Rough figures, taken from calculations and perturbed at random

Crystal, Space group, Case, Theory, Remark, Result
ZnTe, F-43m, "vacancy-assisted Cu on Zn sites (with V_Zn) in charge state -2, zinc-blende, unpaired electrons: 1", approximate r2SCAN, "At the lowest form or the saddle a carrier is only weakly bound, and spreads over much of the supercell", diffusion barrier (in all three dimensions) 1.31 eV
wurtzite GaN, P63mc, extra N atom between lattice sites adjacent to a single Mn atom replacing Ga, approximate HSE06, -, energy of the +1/0 transition above the valence band top 0.71 eV